Surrogate-model predictions

monoclinic HfO2 in P21/c, nearest-neighbour configuration of a single Be atom replacing Hf and one Li atom in an interstitial position / ML-HSE06 (remark: shallow levels aren't counted) / +2/+1 level below the conduction band minimum 5.29 eV